At the ML-DFT (r2SCAN) level, Cr3NiIr2Zn2Al [Amm2] shows a reflectance (450 nm) of 54 %.
According to ML-r2SCAN+rVV10 shifted to the HSE06 gap, monoclinic C$_4$H$_5$FS$_2$ [P2$_1$/c, monoclinic] has an onset of direct absorption at 1 per μm of 4.2 eV.
According to ML-DFT (r2SCAN), triclinic MgAl$_3$Co$_3$Ag [P1, triclinic] has a longitudinal sound speed of 6.0 km/s.
At the ML-r2SCAN+rVV10 level, orthorhombic AgBiGeSe$_4$ [Imma, orthorhombic] shows an absorption of a small sphere in water (700 to 1350 nm) of 3.6 μm²/μm³.
According to ML-DFT (r2SCAN), Rb3H2(BH4) [Cmc21] has a hole density of states mass of 5 m_e.
At the ML-vdW-DF-cx level, BaLaSb [P21/m] shows a magnetic moment of 0.03 μB per atom.
At the ML-DFT (r2SCAN) level, orthorhombic NbCrB [Pnma, orthorhombic] shows an interband ε2 (0.75 eV) of 52.
According to ML-DFT (r2SCAN), monoclinic YAmTa$_2$O$_8$ [P2$_1$, monoclinic] (temp. 300 K) has a lattice thermal conductivity of 4 W/(m K).
According to ML-hybrid DFT (HSE06), the point defect La$_{i}$ in cubic RbLa$_3$F$_{10}$ [Fm-3m, cubic] (remark: further charges may be stable) has a transition level below conduction band (+1/0) of 1.1 eV.
At the ML-r2SCAN+U and HSE06 level, orthorhombic PbVOF$_4$ [Fdd2, orthorhombic] shows a size of hydrostatic d of 14.5 pC/N.
According to ML-DFT (r2SCAN), Fe6Co6CuPdPt2 [R-3] has an interband ε2 (5 eV) of 5.9.
At the ML-r2SCAN+rVV10 level, Ca2AgP2 [C2/m] shows a hydrostatic bulk modulus of 61 GPa.